Every entry in this file is a machine-learned estimate of what the listed functional would return, not a calculated or measured result. Some random noise has been added.

For interstitial palladium at the interface that Si(100) forms with WC (remark: an idealized interface), the interface segregation energy at the surrogate r²SCAN level of theory is about -1.6 eV.
Using surrogate r²SCAN, we find that the segregation energy for an extra aluminum atom between lattice sites sitting between the TiAl₃ film and the Ge(100) surface (remark: an idealized interface) is -1.47 eV.
When one aluminum atom in place of a host Si atom located at the SiGe(110)/Mo boundary (remark: an idealized interface) is treated with surrogate r²SCAN, the segregation energy is -0.6 eV.
As for one nickel atom in an interstitial position at the Si(100) face beneath a layer of amorphous Nb₂O₅ (remark: an idealized interface; a learned potential made the glass), the segregation energy (final minus initial energy as the dopant leaves the semiconductor interior for the best interface site) with surrogate r²SCAN comes out at -1.3 eV.
Note on the antimony-on-Ge substitution at the interface between Ni₂Ge and Ge(110) (remark: an idealized interface): segregation energy per dopant atom with surrogate r²SCAN is about -1.4 eV.
Modelling one platinum atom in an interstitial position at the interface between Y₂Au and SiGe(100) (remark: an idealized interface) with surrogate r²SCAN, one finds that the segregation energy (dopant energy at the best interface site minus that inside the semiconductor) is -3.1 eV.
Using surrogate r²SCAN, we find that the solute segregation energy (energy with the dopant at its preferred interface site less that with it in the semiconductor) for interstitial nickel in the interfacial region of ScCu/Si(100) (remark: an idealized interface) is -1.2 eV.
Turning to a single titanium interstitial placed at the Sc₅Si₃ (Mn5Si3 type)-on-Si(111) interface (remark: an idealized interface), the surrogate r²SCAN segregation energy (best interface site versus semiconductor bulk, negative values favour pile-up) amounts to -1.8 eV.
According to surrogate r²SCAN, the best-site segregation energy for the Ni₄B₃ (relaxed from COD 1510942)/Si(100) interface with the gold interstitial (remark: an idealized interface) equals -2.5 eV.
Question: For the La₅Si₃/SiGe(100) interface with beryllium at a site normally held by Si (remark: an idealized interface), what is the dopant segregation energy (best interface site relative to the semiconductor interior, negative if the interface is preferred) in surrogate r²SCAN? Answer: -1.4 eV.
Going by surrogate r²SCAN, the interfacial segregation energy (energy at the preferred interface site, taking the semiconductor interior as zero) for a substitutional bismuth atom at the junction of Zr₅Ge₃ and Si(110) (remark: an idealized interface) should be -1.0 eV.
The surrogate r²SCAN number for the bulk-to-interface transfer energy (dopant energy at the best interface site minus that in the semiconductor) of substitutional carbon at the Si(111) face beneath a layer of Y (hcp) (remark: an idealized interface) is about -0.5 eV.
The entry for aluminum substituting for Ge at the interface between Al and Ge(100) (remark: an idealized interface) records the surrogate r²SCAN segregation energy (energy change on moving the dopant from inside the semiconductor to its most stable interface site) as about 0.03 eV.
Applied to an interface between Ta₂C (relaxed from COD 8101059) and Si(100) containing zinc substituting for Si (remark: an idealized interface), surrogate r²SCAN gives the bulk-to-interface segregation energy as about -2.06 eV.
Surrogate r²SCAN predicts the bulk-to-interface transfer energy (dopant energy at the best interface site minus that in the semiconductor) for an interface between Ta₅Si₃ and Si(111) containing nitrogen at a site normally held by Si (remark: an idealized interface) to be about -2.7 eV.
